Pr3AlO6 (Cmmm) was studied in ML-r2SCAN and HSE06, where its optical index n equals 2.0.